Neural-network predictions for known or invented materials:

Crystal; Symmetry; Theory; Elastic constant (C33) [GPa]
tetragonal LiFeS2; No. 122; ML-r2SCAN and HSE06; 61
rhombohedral Sb4Se3; No. 166; ML-r2SCAN+rVV10; 28
SrRh4P3; P4/mmm; ML-r²SCAN; 126
tetragonal Nb4CoNi; No. 97; ML-r²SCAN; 316
monoclinic Ba5YBi4; No. 12; ML-r2SCAN+rVV10; 42
orthorhombic Zn2GeAs4; No. 62; ML-r²SCAN; 110
monoclinic As2MoSe6; No. 12; ML-r2SCAN+rVV10; 64
SrPtF6; P-1; ML-r2SCAN+U; 93